the interface of Hg0.4375Mg0.5625Te with CdSe0.25Te0.75, pseudomorphic on CdTe(110) was studied in ML-HSE06+SOC (remark: this method failed a lab check), where its valence band offset of the first layer with respect to the second layer equals -0.05 eV. The (112) face of C3H5KO4 (space group Cm, #8) (from the bulk band edges) was studied in ML-HSE06, where its ionization energy equals 7.07 eV. Ca4CrZrV2O12 (space group P-1, #2) was studied in ML-r2SCAN+U (remark: without LO-TO splitting), where its ω_max(Γ) equals 782 cm^-1. Fd-3m Ge(111) on Pnma Ca3AsN(110) was studied in ML-r2SCAN+rVV10 with HSE06 band edges, where its valence band offset of the film with respect to the substrate equals 0.28 eV. Within ML-r2SCAN, Ag4TeO5 (space group C2/c) (at 300 K) is found to have a lattice thermal conductivity κ_pure of isotopically pure material of 1.24 W/m-K. Within ML-r2SCAN+rVV10 with HSE06 band edges, the trigonal CaMg2Sb2(10-11)/hexagonal Li3P(0001) heterojunction, lattice match 4 is found to have a valence band offset of the film with respect to the substrate of 0.60 eV. melt-quenched amorphous Ta0.56Ti0.36Si0.08O2.28 was studied in ML-r2SCAN (remark: a learned potential made the glass), where its energy of formation equals -2.82 eV per atom. ordered HfZrCSe0.5S0.5 (space group P-62m, #189) was studied in ML-HSE06, where its predicted E_gap equals 0.00 eV. Cu2In2SnS5 (space group P1) was studied in ML-r2SCAN, where its electron effective mass m* equals 0.197 m_0. Within ML-HSE06+SOC, In0.5Al0.5As/In0.5Ga0.5As0.875P0.125 on In0.5Al0.5As(001) (remark: this method failed a lab check) is found to have a conduction band offset of the second layer with respect to the first layer of -0.45 eV. Within ML-r2SCAN, NaLuMg6S8 (space group R3m, #160) is found to have an average LTC at 300 K excluding isotope scattering, from r2SCAN Boltzmann transport calculations of 10.3 W/m-K. Within ML-r2SCAN with HSE06 band edges, nitrogen incorporated on the carbon sublattice in zinc carbonate (space group R-3c, #167) (Δμ at the growth limit of lowest defect ΔHf) (remark: further charges may be stable) is found to have a defect formation energy at mid-gap of 3.71 eV. Sc7RhGeO8 (space group F-43m, #216) was studied in ML-r2SCAN (remark: without LO-TO splitting), where its ω_max(Γ) equals 609 cm^-1. Within ML-r2SCAN with HSE06's shift, melt-quenched amorphous Zr0.71Hf0.16La0.13O1.94 (remark: a learned potential made the glass; this method failed a lab check) is found to have a predicted optical band gap (Tauc) of 5.17 eV. Within ML-r2SCAN+rVV10, amorphous La89Hf11 oxide (remark: a learned potential made the glass) is found to have a formation energy E_f of -3.69 eV per atom. Within ML-r2SCAN+rVV10, melt-quenched amorphous Sb0.49Ge0.27Se0.24 (remark: a learned potential made the glass) is found to have a Young's modulus of 33.5 GPa. Within ML-r2SCAN, a neutral Zr vacancy in Zr5CuV3 (space group P63/mcm) (Zr-rich) is found to have a formation enthalpy of 2.26 eV. Within ML-r2SCAN, Rb2Al2As2O7 (space group P-3m1, #164) is found to have a predicted E_gap of 4.77 eV. Within ML-r2SCAN with HSE06 band edges, the hydrogen self-interstitial in C2H6Cl3O2Ta (space group P-1, #2) (Δμ at the growth limit of lowest defect ΔHf) (remark: further charges may be stable) is found to have a defect formation energy at mid-gap of 0.60 eV. Within ML-r2SCAN, Pd5Pt2In2 (space group C2/m, #12) is found to have a bulk elastic modulus of 176 GPa. Within ML-r2SCAN with HSE06 band edges, hydrogen incorporated on the oxygen sublattice in strontium zinc oxide (space group Pnma, #62) (Δμ at the growth limit of lowest defect ΔHf) (remark: further charges may be stable) is found to have a defect formation energy at mid-gap of 0.64 eV. CsAl3O3F2(OH)2 (space group P21/c, #14) was studied in ML-r2SCAN, where its effective hole mass equals 6.4 m_0. the MgGa2Se4 bilayer was studied in ML-r2SCAN+rVV10 (remark: this method failed a lab check), where its W_sep equals 0.246 J/m^2. Within ML-r2SCAN+rVV10, Sr3O2(SO4) (space group Ccce) is found to have an effective hole mass of 1.80 m_0.